Predictions of a model fitted to DFT:

C12H24MnN6O8 [P-1] | ML-r²SCAN+rVV10 | effective mass of holes 21.6 m_e
a-Co<sub>73</sub>W<sub>10</sub>B<sub>17</sub> (at.%) | ML-DFT-r2SCAN (remark: a learned potential made the glass; the modulus is about 15% above a fully relaxed glass's) | Young's modulus E 187 GPa
Ni3Pt3Al2 [Pmmm] | ML-DFT-r2SCAN | predicted band-gap energy 0.00 eV
Sc2CdN [P63/mmc], (10-11) surface | ML-DFT-r2SCAN | E<sub>vac</sub> − E<sub>F</sub> 3.40 eV
(10-11)-oriented CrF<sub>2</sub>O<sub>2</sub> surface [R3c] | ML-r²SCAN+rVV10 | surface energy γ 0.18 J/m^2
ZrMnAu2 [P4/nmm], (101) surface | ML-DFT-r2SCAN | surface energy γ 1.47 J/m^2
Cu<sub>2</sub>GaMg [Fm-3m], Cu_Mg + Mg_Cu antisite pair, charge: 0 | ML-DFT-r2SCAN | formation energy of a close antisite pair 0.41 eV
amorphous Ti0.8Hf0.2O2 on Ge | ML-r²SCAN with hybrid band edges (remark: a learned potential made the glass; this method failed a lab check) | conduction band offset (CBO, Ti<sub>0.8</sub>Hf<sub>0.2</sub>O<sub>2</sub> relative to Ge) 1.26 eV
Mg<sub>2</sub>Se<sub>6</sub>SnV [R3] | ML-DFT-HSE06 | predicted band-gap energy 0.69 eV
Al<sub>24</sub>Ni<sub>3</sub>Pd<sub>22</sub>Sc<sub>9</sub> [P-6] | ML-DFT-r2SCAN | predicted band-gap energy 0.00 eV
PtO2 [P-3m1], F on O's site | ML-r²SCAN+rVV10 with HSE06 band edges (remark: further charges may be stable) | (+/0) donor level above the valence band 1.48 eV
Mg<sub>3</sub>PSb [I4/mmm] | ML-r²SCAN+rVV10 | incompressibility 52 GPa
amorphous Al73Si18Ba9 oxide | an ML model of a learned potential | density 3.05 g cm⁻³
Sc3CoSi2 [Pnma], (100) surface | ML-DFT-r2SCAN | E<sub>vac</sub> − E<sub>F</sub> 3.64 eV
NiSnZr [F-43m], Sb substitutional on Sn (Sb<sub>Sn</sub>), under the most favorable growth conditions for the defect | ML-r²SCAN with HSE06 band edges (remark: further charges may be stable) | midgap formation energy -0.56 eV
BeTa<sub>2</sub> [I4/mcm] | ML-DFT-r2SCAN | bare plasma frequency ω<sub>pl</sub> 4.20 eV
InAs(001) covered by MgAg | ML-DFT-r2SCAN | interface energy 0.31 J/m^2
MgPtAgZn [F-43m] | ML-DFT-r2SCAN | E<sub>form</sub> -0.45 eV atom⁻¹
Hf2O2SeS [P21] | ML-DFT-r2SCAN | ε(0) 17.0
junction between InAlN (18.75% In) and In<sub>0.125</sub>Al<sub>0.4375</sub>Ga<sub>0.4375</sub>N on GaN(0001) | ML-HSE06 + SOC (remark: this method failed a lab check) | conduction band offset E<sub>c</sub>(In<sub>0.125</sub>Al<sub>0.4375</sub>Ga<sub>0.4375</sub>N) − E<sub>c</sub>(In<sub>0.1875</sub>Al<sub>0.8125</sub>N) -0.21 eV
non-crystalline Ga<sub>13</sub>Te<sub>38</sub>Se<sub>49</sub> (at.%) | ML-r²SCAN+D3 (remark: a learned potential made the glass) | formation energy per atom (ΔE<sub>f</sub>) -0.14 eV atom⁻¹
O<sub>3</sub>PdS [Pnma], Pd_S + S_Pd antisite pair, charge: 0 | ML-r²SCAN+U | formation energy of a close antisite pair 3.39 eV
(011)-oriented Bi<sub>3</sub>InO<sub>16</sub>Ta<sub>4</sub> surface [P2], from the bulk band edges | ML-DFT-r2SCAN | E<sub>vac</sub> − E<sub>VBM</sub> 6.42 eV
Ge<sub>3</sub>Li<sub>2</sub>Mn<sub>3</sub>O<sub>10</sub> [C2/c] | ML-r²SCAN+U | incompressibility 96 GPa